Estimated by a model fitted to DFT

{"compound": "P63/mmc cobalt(0001) with a C2/m Nb2Se(001) overlayer", "method": "ML-estimated r²SCAN+rVV10", "interface separation energy [J/m^2]": 2.09}
{"compound": "tungsten(110)/lithium carbonate (001) stack", "method": "ML-estimated r²SCAN+rVV10", "remark": "this method failed a lab check: a work of adhesion's change between two substrates", "work of interfacial separation per unit area [J/m^2]": 0.47}
{"compound": "P42/mnm tantalum dioxide (101) with a Cmcm SrSn(010) overlayer", "method": "ML-estimated r²SCAN+rVV10", "interface separation energy [J/m^2]": 1.06}
{"compound": "Pm-3m uranium trioxide (100) with an Immm V3B4(001) overlayer", "method": "ML-estimated r²SCAN+rVV10", "remark": "this method failed a lab check: work of separation", "interface separation energy [J/m^2]": 3.39}
{"compound": "Fm-3m LaTe(100) on Pm-3m TiTc(110)", "method": "ML-estimated r²SCAN+rVV10", "interface separation energy [J/m^2]": 2.18}
{"compound": "Cmc21 ZrGeTe4(010) with a P6/mmm NbAu2(11-20) overlayer", "method": "ML-estimated r²SCAN+rVV10", "remark": "this method failed a lab check: work of separation", "interface separation energy [J/m^2]": 1.16}
{"compound": "rhenium(0001)/hafnium carbide (001) stack", "method": "ML-estimated r²SCAN+rVV10", "remark": "this method has passed no lab check, and failed one on pairs that react", "work of interfacial separation per unit area [J/m^2]": 3.47}
{"compound": "F-43m ZnSe(110) on Pnma Sr3SiO(001)", "method": "ML-estimated r²SCAN+rVV10", "interface separation energy [J/m^2]": 1.22}
{"compound": "Pnma hafnium monosilicide (110) with an I4/mmm titanium hydride (101) overlayer", "method": "ML-estimated r²SCAN+rVV10", "interface separation energy [J/m^2]": 2.12}
{"compound": "P63/mcm Hf5Ge3(10-11) on F-43m CdS(110)", "method": "ML-estimated r²SCAN+rVV10", "remark": "this method failed a lab check: work of separation", "interface separation energy [J/m^2]": 1.95}
{"compound": "I4/mmm Mn2Au(001) with a Fm-3m palladium(111) overlayer", "method": "ML-estimated r²SCAN+rVV10", "interface separation energy [J/m^2]": 3.8}
{"compound": "P42/nmc zirconia(100) with a Pm-3m VRh3(100) overlayer", "method": "ML-estimated r²SCAN+rVV10", "remark": "this method failed a lab check: work of separation", "interface separation energy [J/m^2]": 2.2}
{"compound": "P4/nmm PaAs2(001) on Pm-3m KZnF3(100)", "method": "ML-estimated r²SCAN+rVV10", "remark": "this method failed a lab check: work of separation", "interface separation energy [J/m^2]": 1.16}
{"compound": "Ibam Ba2ZnAs2(010) with a F-43m lithium zinc nitride (100) overlayer", "method": "ML-estimated r²SCAN+rVV10", "interface separation energy [J/m^2]": 1.25}
{"compound": "R-3m molybdenum diboride (01-12) with a Pm-3m nickel monoaluminide (110) overlayer", "method": "ML-estimated r²SCAN+rVV10", "interface separation energy [J/m^2]": 3.19}
{"compound": "R-3m strontium orthovanadate (01-12) with a Fd-3m HfMo2(110) overlayer", "method": "ML-estimated r²SCAN+rVV10", "remark": "this method failed a lab check: work of separation", "interface separation energy [J/m^2]": 1.81}